Estimates, from a fitted model

For each compound: ML-estimated c lattice parameter [nm]; ML-estimated atomic volume [Å^3]
ScRhRu (P6_3/mcm, #193) | 0.657 15.72
K3PO4 (P63) | 0.749 16.53
Rb3Pr14Ru6O36 (R-3c, #167) | 1.440 14.03
Ba2MnBi2Se6O (P-42_1m, #113) | 0.758 28.5
Ba2Cu(BrO)2 (I4/mmm, #139) | 1.814 22.2
In2Y (I41/amd) | 0.750 25.1
DyNb2Ag3O8 (P-3m1, #164) | 0.927 13.46
SrDyFe4O7 (P31c, #159) | 0.969 13.10
LiZnF6 (R-3, #148) | 1.290 11.65
InGaCu4O7 (P63/mmc) | 1.507 11.07
LiCd0.08Zn0.92S2.06 (P6_3/mmc, #194) | 1.163 19.11
GeAu5 (R32) | 1.173 16.99
VTeS (P-3m1, #164) | 0.679 20.8
chalcopyrite MgSiSb2 | 1.160 29.2
Sm2Pt6Ge3 (P-62m, #189) | 0.561 17.78
Gd3In3Ge2Au (P-62m, #189) | 0.524 23.1
CeTa12 (I4/mmm, #139) | 0.736 19.16
huntite-type HoFe3(BO3)4 (R32, #155) | 0.805 9.84
MnI2H2Pb2NO2 (I4_1/acd, #142) | 1.494 20.3
HoPCo (P-62m) | 0.539 16.11
PbBi4Ag7 (P-3m1, #164) | 0.812 22.9
Cs1.22Li2.78H8N4 (I-4) | 0.856 10.91
Cu8.996Pd1.01Ni0.03Sn2.964 (P6_3/m, #176) | 0.608 14.17
Mg2TbO9 (P6_3/mmc, #194) | 0.982 12.83